Surrogate-model predictions

Formula & Method & Remark & Work of separation [J/m²] \\
\hline
Pm-3m BaZrO3(100) on Pnnm RuAs2(101) & surrogate r2SCAN+rVV10 & - & 1.43 \\
Pd$_4$Se(110)/Ra(100) stack & surrogate r2SCAN+rVV10 & - & 2.82 \\
Pd$_7$Se$_2$(10$\bar{1}$)/NaAlF$_4$(010) stack & surrogate r2SCAN+rVV10 & this method failed a lab check: work of separation & 0.4 \\
Pm-3m SrMg(100) on Pnnm CaCl2(100) & surrogate r2SCAN+rVV10 & this method failed a lab check: work of separation & 0.38 \\
Fm-3m La(111) on P4/nmm Ta2Se(001) & surrogate r2SCAN+rVV10 & - & 1.58 \\
InP(111)A/Sb$_2$Te$_3$(0001) stack & surrogate r2SCAN+rVV10 & - & 0.48 \\
LaS(100)/CaIn$_2$P$_2$(0001) stack & surrogate r2SCAN+rVV10 & this method failed a lab check: work of separation & 1.44 \\
TiC(100)/BaSiF$_6$(11$\bar{2}$0) stack & surrogate r2SCAN+rVV10 & this method failed a lab check: work of separation & 0.4 \\
PdGe(101)/Sr$_4$As$_2$O(001) stack & surrogate r2SCAN+rVV10 & this method failed a lab check: work of separation & 1.23 \\
HfB$_{12}$(100)/Cs$_2$S(100) stack & surrogate r2SCAN+rVV10 & this method failed a lab check: work of separation & 0.61 \\
CrB$_4$(100)/BaI$_2$(101) stack & surrogate r2SCAN+rVV10 & this method failed a lab check: work of separation & 1.32 \\
Os(0001) on Sn-ended Zr2SnC(0001) (211 MAX structure) & surrogate r2SCAN+rVV10 & this method has passed no lab check, and failed one on pairs that react & 3.82 \\
LiPb(11$\bar{2}$0)/MoGe$_2$(001) stack & surrogate r2SCAN+rVV10 & - & 1.87 \\
Pnma Sb2S3(100) on P-62m CaP(10-10) & surrogate r2SCAN+rVV10 & - & 0.85 \\
P63/mcm Sc5Si3(10-10) on P4/mmm TiAl(110) & surrogate r2SCAN+rVV10 & - & 2.77 \\
AlTi$_4$N$_3$(0001)/Pd$_{16}$S$_7$(110) stack & surrogate r2SCAN+rVV10 & - & 4.69 \\